Estimates from a network trained on simulations for materials that may not exist (not simulated directly).

Calculations on ordered CoSn$_{0.5}$Ge$_{0.5}$ [P2$_{1}$/c, monoclinic] with ML-r²SCAN yield a plasma frequency of 2.7 eV.

Calculations on Pm-3m CoGa(110) on P63mc AlN(10-10), fit 2 with ML-r2SCAN+rVV10 with HSE06 band edges (remark: this method failed a lab check) yield an electron barrier of 3.0 eV.

With ML-r²SCAN, we obtain for amorphous Nb86Mg14 oxide (remark: a learned potential made the glass) a static dielectric constant of 22.

Calculations on the Pd(111)/MoO$_{3}$(100) (molybdite type) interface with ML-r2SCAN+rVV10 (remark: this method failed a lab check) yield a work of separation of 0.7 J/m².

With ML-r²SCAN, we obtain for a (010) slab of GeInO$_{3}$ [Pnma, orthorhombic] a surface energy of 0.6 J/m2.

With ML-r²SCAN, we obtain for CHfNbP [P$\bar{3}$m1, trigonal] a predicted band gap of 0.0 eV.

With ML-r²SCAN, we obtain for a (010) slab of Au$_{3}$GaPd$_{3}$ [Imm2, orthorhombic] a surface energy of 1.2 J/m2.

Calculations on non-crystalline Hf$_{0.86}$Ta$_{0.1}$La$_{0.04}$O$_{2.03}$ with ML-r2SCAN+rVV10 (remark: a learned potential made the glass) yield a formation energy of -3.7 eV/atom.

Calculations on migration of the vanadium vacancy in BO$_{4}$V [P2$_{1}$/c, monoclinic] (ion charge: 1, path: the easiest) with ML-r2SCAN on a learned potential's paths yield a migration barrier of 1.9 eV.

Calculations on In0.9375Ga0.0625As0.5625P0.4375/Zn0.8125Mg0.1875S0.25Te0.75 on ZnTe(001) with ML-HSE06+SOC (remark: this method failed a lab check) yield a hole barrier from the first layer into the second of 0.2 eV.

With ML-HSE, we obtain for LiO$_{8}$PS$_{2}$ [Pmm2, orthorhombic] an electronic permittivity of 2.4.

With ML-r²SCAN, we obtain for CuRu [Cmmm, orthorhombic] a bulk modulus of 230 GPa.

With ML-r²SCAN, we obtain for a (0001) slab of Al$_{2}$CNOSc [P6$_{3}$mc, hexagonal] an ionization potential of 4.5 eV.

With ML-r²SCAN, we obtain for a crystalline AgIr gate electrode on Al$_{2}$O$_{3}$ (remark: a learned potential made the glass) a unrelaxed work of separation of 1.0 J/m².

With ML-r2SCAN with HSE06's shift, we obtain for non-crystalline Zr$_{0.84}$Hf$_{0.16}$O$_{2}$ (remark: a learned potential made the glass; this method failed a lab check) a predicted Tauc gap of 5.1 eV.

With ML-r2SCAN on a learned potential's paths, we obtain for interstitial Ba (Ba$_{\mathrm{i}}$) diffusion in barium iridate (BaIrO$_{3}$) [Cmcm, orthorhombic] (path: the easiest) a migration barrier of 1.1 eV.

With ML-r2SCAN+rVV10, we obtain for amorphous Au40B33Li27 oxide (remark: a learned potential made the glass) a formation energy of -1.8 eV/atom.

Calculations on a-B$_{21}$Co$_{66}$Ti$_{13}$ with ML-r²SCAN (remark: a learned potential made the glass; the modulus is about 15% above a fully relaxed glass's) yield a Young's modulus of 182 GPa.

Calculations on a bilayer of ScPSe$_{4}$ with ML-r2SCAN+rVV10 (remark: this method failed a lab check) yield a work of separation of 0.25 J/m².

With ML-r2SCAN with hybrid band edges, we obtain for amorphous Be2Al2O5 on GaN (remark: a learned potential made the glass; this method failed a lab check) an electron barrier of 2.8 eV.

Calculations on non-crystalline Ge$_{26}$Se$_{66}$Te$_{8}$ with ML-r2SCAN+D3 (remark: a learned potential made the glass) yield a formation energy of -0.1 eV/atom.

With ML-r²SCAN, we obtain for Nd$_{3}$P$_{2}$Te [P$\bar{3}$m1, trigonal] a shear modulus of 47 GPa.

Calculations on In0.375Al0.625P0.9375Sb0.0625/In0.5Al0.5As0.625P0.375 on In0.875Ga0.125As0.1875P0.8125(110) with ML-HSE06+SOC (remark: this method failed a lab check) yield a hole barrier from the first layer into the second of 0.0 eV.

With ML-r²SCAN, we obtain for non-crystalline Al$_{0.63}$Ba$_{0.24}$P$_{0.13}$O$_{1.51}$ (remark: a learned potential made the glass) a static dielectric constant of 9.

Calculations on ErGdI$_{7}$Na$_{3}$O [P222, orthorhombic] with ML-r2SCAN+rVV10 yield an electron effective mass of 20 m_e.

With ML-r2SCAN+rVV10 with HSE06 band edges, we obtain for a MoSi$_{2}$(110) contact to monolayer MoTe$_{2}$ (remark: this method failed a lab check) an electron barrier of 0.5 eV.

With ML-r2SCAN+rVV10, we obtain for Pd(001) on ZrSiO4(100) (zircon structure) (remark: this method failed a lab check) a work of separation of 1.1 J/m².

With ML-r²SCAN, we obtain for Sc3TcO7 [C2221] (remark: without LO-TO splitting) a highest zone-center phonon of 823 cm-1.

Calculations on Na$_{2}$O$_{9}$P$_{2}$U [Cm, monoclinic] with ML-r2SCAN+rVV10 yield a bulk modulus of 51 GPa.

With ML-r²SCAN, we obtain for Al$_{7}$Au$_{6}$BaSc$_{2}$Sr [P$\bar{1}$, triclinic] a predicted band gap of 0.0 eV.

With ML-HSE06+SOC, we obtain for the AlAs$_{0.6875}$Sb$_{0.3125}$–In$_{0.4375}$Al$_{0.5}$Ga$_{0.0625}$P heterointerface, (001) orientation, at the in-plane lattice constant of GaAs (remark: this method failed a lab check) a hole barrier from the first layer into the second of 0.9 eV.

With ML-r2SCAN+rVV10, we obtain for the Pd(111)/CoSi$_{2}$(110) (fluorite type) interface (remark: this method failed a lab check) a work of separation of 4.3 J/m².